# Machine-learning estimates for real and hypothetical materials (not simulated directly)

Calculations on WTi2Zr2Sr5N10 in P-4m2 with ML-r²SCAN+rVV10 yield a shear modulus G of 58 GPa.
With ML-r2SCAN, we obtain for AlNiMn2 in I-4m2 a shear modulus G of 72 GPa.
Calculations on Pa6Hf2ScK6Cl3 in P-31m with ML-r²SCAN+rVV10 yield a shear modulus G of 12 GPa.
With ML-r2SCAN, we obtain for Zn5Au4Ag2 in C2/m a shear modulus G of 25 GPa.